Approximate values: calculated results with some random noise added.

System: an In0.1875Al0.625Ga0.1875P/In0.25Al0.75P heterostructure grown on GaAs(001); functional: approximate HSE06 with spin–orbit coupling; hole barrier from the first layer into the second: -0.09 eV.
If you need the transition level above valence band (-3/-5) for a complex of P replacing Si and C replacing Si in β-trisilicon tetranitride (remark: C_Si–P_Si(-5) can rearrange into a lower defect; C_Si–P_Si(-5) has rearranged away from the named sites; the host may rearrange around C_Si–P_Si(-5); C_Si–P_Si(-5) may not be converged; some electrons of C_Si–P_Si(-5) may be the host's own), approximate DFT-HSE06 gives about 5.59 eV.
The approximate DFT-r2SCAN prediction for the shift of the band offsets (GaAs less Ge) of Pb substituting for Ge at the interface between GaAs and the Ge(001) substrate (1.55 × 10¹⁴ atoms per square centimeter) is about 0.1 eV.
If approximate DFT-r2SCAN is used for Mo in Ir at 600 K, the resulting free energy of segregation to grain boundaries is about -0.3 eV.
The segregation energy (from the interior of Si0.5Ge0.5) for the Si0.5Ge0.5/Si(110) heterostructure with an interfacial Ge or Si atom replaced by In (1.19 × 10¹⁴ atoms per square centimeter) (remark: the alloy is an ordered stand-in), according to approximate DFT-r2SCAN, is about 0.0 eV.
Estimated valence band offset (Si0.75Ge0.25 less Si) for the interface between the Si0.75Ge0.25 film and the Si(110) substrate (remark: the alloy is an ordered stand-in) (approximate DFT-HSE06): 0.2 eV.
